Learned estimates of DFT results for known or invented materials.

| compound | theory | remark | contact angle [degrees] |
|---|---|---|---|
| niobium(110)–hafnium monosilicide (111) (FeB type) interface | ML-r²SCAN+rVV10 | this method failed a lab check | 53 |
| aluminum(111)–potassium chloride (110) (rock salt type) interface | ML-r²SCAN+rVV10 | this method failed a lab check | 136 |
| lead(111)–C-terminated Ti<sub>3</sub>AlC(001) (antiperovskite type) interface | ML-r²SCAN+rVV10 | this method failed a lab check | 1 |
| nickel monoaluminide (110)–vanadium monoboride (101) (CrB type) interface | ML-r²SCAN+rVV10 | this method failed a lab check | 27 |
| RuAl(110) on Ta-ended TaN(10−12) (tungsten carbide structure) | ML-r²SCAN+rVV10 | this method failed a lab check | 55 |
| rhodium(111)–Mo-terminated molybdenum monocarbide (0001) (tungsten carbide type) interface | ML-r²SCAN+rVV10 | this method failed a lab check | 3 |
| V(110) on GaPO4(01−12) (berlinite structure) | ML-r²SCAN+rVV10 | this method failed a lab check | 97 |
| tin(100)–magnesium carbonate (10−14) (calcite type) interface | ML-r²SCAN+rVV10 | this method failed a lab check | 119 |
| lead(111)–yttrium orthosilicate (001) (X2 oxyorthosilicate type) interface | ML-r²SCAN+rVV10 | this method failed a lab check | 76 |
| Ag(001) on Nb-ended NbB2(0001) (aluminium diboride structure) | ML-r²SCAN+rVV10 | this method failed a lab check | 0 |
| aluminum(001)–dimolybdenum carbide (111) (ζ-Fe2N type) interface | ML-r²SCAN+rVV10 | this method failed a lab check | 0 |
| palladium(111)–palladium silicide (11−21) (Fe2P type) interface | ML-r²SCAN+rVV10 | this method failed a lab check | 22 |